Surrogate-model predictions

surrogate r²SCAN+rVV10 gives a cubic ScAl3 (100)/cubic Co2MnGa (111) stack a work of separation of 4.33 J/m².
surrogate r²SCAN+rVV10 predicts that Pm-3m ErMg(111) on Fm-3m Cu(111) has a work of separation of 2.8 J/m².
surrogate r²SCAN+rVV10 gives a cubic ScAl3 (110)/orthorhombic Nb2C (100) stack a work of separation of 3.62 J/m².
surrogate r²SCAN+rVV10 predicts that a fcc Th (111)/orthorhombic BaB2Se6 (001) stack (remark: this method failed a lab check: work of separation) has a work of separation of 2.6 J/m².
surrogate r²SCAN+rVV10 predicts that a cubic YMg (110)/rock-salt KF (100) stack (remark: this method failed a lab check: work of separation) has a work of separation of 0.49 J/m².
surrogate r²SCAN+rVV10 predicts that the CaMoO4 (001)/TiN (001) interface (remark: this method failed a lab check: a work of adhesion's change between two substrates) has a work of separation of 0.89 J/m².
surrogate r²SCAN+rVV10 predicts that a C15 YNi2 (111)/hexagonal Zr5Al3C (0001) stack has a work of separation of 4.27 J/m².
surrogate r²SCAN+rVV10 gives I4/mmm Pt2Si(100) on Fd-3m ZnFe2O4(100) (remark: this method failed a lab check: work of separation) a work of separation of 1.9 J/m².
surrogate r²SCAN+rVV10 gives an orthorhombic LiC (101)/orthorhombic Cu2CdGeS4 (110) stack a work of separation of 0.49 J/m².
surrogate r²SCAN+rVV10 gives a tetragonal FePd (001)/defect chalcopyrite ZnIn2Se4 (100) stack (remark: this method failed a lab check: work of separation) a work of separation of 1.7 J/m².
surrogate r²SCAN+rVV10 predicts that a tetragonal CoPt (101)/orthorhombic AlInN2 (010) [wurtzite (10-10)] stack (remark: this method failed a lab check: work of separation) has a work of separation of 1.94 J/m².
surrogate r²SCAN+rVV10 gives I4/m Hf5Te4(110) on P63/mmc Tb(0001) a work of separation of 1.87 J/m².
surrogate r²SCAN+rVV10 predicts that Fm-3m LaSe(100) on Pmmn Cu3Al(021) has a work of separation of 1.89 J/m².
surrogate r²SCAN+rVV10 predicts that Pnma MoGe2(101) on Fm-3m Cs2ZrCl6(100) (remark: this method failed a lab check: work of separation) has a work of separation of 0.34 J/m².
surrogate r²SCAN+rVV10 predicts that Fm-3m TbAs(100) on Pnma Bi2S3(100) (remark: this method failed a lab check: work of separation) has a work of separation of 0.52 J/m².
surrogate r²SCAN+rVV10 gives an orthorhombic ScGe2 (021)/tetragonal Cs2HgO2 (110) stack (remark: this method failed a lab check: work of separation) a work of separation of 0.68 J/m².
surrogate r²SCAN+rVV10 gives an antiperovskite K3AuO (110)/orthorhombic In4Te3 (010) stack a work of separation of 0.67 J/m².
surrogate r²SCAN+rVV10 predicts that a trigonal SnS2 (0001)/cubic InSb (111)A stack has a work of separation of 0.28 J/m².
surrogate r²SCAN+rVV10 predicts that a cubic HoTe (100)/tetragonal BaNb4O6 (001) stack has a work of separation of 1.87 J/m².
surrogate r²SCAN+rVV10 gives a trigonal NiTe2 (0001)/rhombohedral La2GeI2 (0001) stack (remark: this method failed a lab check: work of separation) a work of separation of 0.24 J/m².
surrogate r²SCAN+rVV10 predicts that a cubic Tl2PtCl6 (110)/fluorite CaF2 (110) stack has a work of separation of 0.22 J/m².
surrogate r²SCAN+rVV10 gives P4/mmm FePd(001) on Fm-3m Ir2P(100) a work of separation of 7.1 J/m².
surrogate r²SCAN+rVV10 gives P4/mmm NbRu(111) on I4/mmm La2BiO2(103) a work of separation of 2.22 J/m².
surrogate r²SCAN+rVV10 predicts that a hexagonal Zr3Al3C5 (0001)/trigonal MgAl2C2 (0001) stack (remark: this method failed a lab check: work of separation) has a work of separation of 3.25 J/m².